| crystal | symmetry | method | effective longitudinal optical phonon frequency [meV] |
|---|---|---|---|
| GaPSe₃Te | P1 | ML-r2SCAN+rVV10 and r2SCAN | 24 |
| KGaMo2S8 | C2/m | ML-r²SCAN | 24 |
| ZnAl₂SnO₆ | Cm | ML-r2SCAN+rVV10 and r2SCAN | 75 |
| Li₂MgSnMo₂Se₉ | C2 | ML-r2SCAN+rVV10 and r2SCAN | 26 |
| Mg₇Hg₂As₆O₂₄ | Pna2₁ | ML-r²SCAN | 55 |
| shimazakiite-4O (dicalcium diborate) | - | ML-r²SCAN | 66 |
| yttrium oxytelluride | I4/mmm | ML-r²SCAN | 35 |
| Pb2Pd(SO4)2 | P-1 | ML-r²SCAN | 30 |
| AgBiZrS₄ | Imma | ML-r²SCAN | 30 |
| Pb₃Ga₃Ge₂PO₁₄ | P321 | ML-r²SCAN | 37 |
| SrW₂O₅(SeO₃)₂ | P1̄ | ML-r2SCAN+rVV10 and r2SCAN | 59 |
| orthorhombic neodymium borate | - | ML-r²SCAN | 58 |
| KLiNbOF₅ | P4/m | ML-r²SCAN | 47 |
| Ba2Ac3Po2BO12 | R-3 | ML-r2SCAN+rVV10 and r2SCAN | 50 |
| sodium biselenate | P1 | ML-r²SCAN | 50 |
| barium chromate(VI) | P2₁/c | ML-r²SCAN | 34 |
| Sc₂SnO₅ | C2/c | ML-r²SCAN | 79 |
| SrZnSnS4 | Ama2 | ML-r2SCAN+rVV10 and r2SCAN | 32 |
| Sr₁₂La₃Th₂Bi₃S₂₉ | P2₁/c | ML-r2SCAN+rVV10 and r2SCAN | 29 |
| barium monoselenide | R3m | ML-r²SCAN | 21 |
| calcium chromate(VI) | P2₁/c | ML-r²SCAN | 46 |
| Nd₃CuSnS₇ | P6₃ | ML-r²SCAN | 31 |
| Na₈PbS₃O₃ | P2₁/c | ML-r²SCAN | 36 |
| Zn2W3O8 | Cm | ML-r2SCAN+U | 62 |